Output of a DFT surrogate for possibly hypothetical materials:

We ran ML-r2SCAN+rVV10 with HSE06 band edges on Zn on Hf's site in Ba4HfAs4 (P42/nmc) (in the growth that favours it most) (remark: further charges may be stable) and found that its defect formation energy E^f for a mid-gap Fermi level is 1.25 eV.

When Cu14AlSi (Amm2) is calculated with ML-DFT-r2SCAN, the incompressibility is 160 GPa.

When the (21-30) surface of BaYSr3AlO7 (P63mc) (from the bulk band edges) is calculated with ML-DFT-r2SCAN, the IP is 3.55 eV.

When KInTe2 (100) grown on BaNiO3 (10-10) is calculated with ML-r2SCAN+rVV10 (remark: this method failed a lab check), the W_sep is 0.23 J m-2.

We ran ML-r2SCAN+rVV10 on AsNF2 (010) (Cmc21) and found that its IP is 8.37 eV.

When Bi2In4S9 (P-3c1) is calculated with ML-r2SCAN and r2SCAN+rVV10, the low-frequency dielectric constant is 25.6.

We ran ML-DFT-r2SCAN on TiFeAgGa (F-43m) and found that its formation energy per atom is -0.09 eV per atom.

We ran ML-DFT-r2SCAN on the (011) surface of Zr6Tc5Au (Immm) and found that its workfunction is 3.64 eV.

We ran ML-DFT-r2SCAN on Na4Ca2Mg4Pt3Pb3 (Cmmm) and found that its room-temperature resistivity is 34.7 micro-ohm cm.

We ran ML-r2SCAN+rVV10 on Ba2CaAg6Te6 (P-3m1) (remark: without LO-TO splitting) and found that its highest optical phonon frequency at Γ is 173 cm-1.

When amorphous SiO2/HfO2 with an oxide layer of 50% Al and 50% Yb is calculated with ML-DFT-r2SCAN (remark: a learned potential made the glass; this method failed a lab check; the HfO2 is largely crystalline), the ΔVt is -0.084 V.

When Ba8InHgTe5S5 (P32) is calculated with ML-r2SCAN+rVV10, the formation energy per atom is -1.90 eV per atom.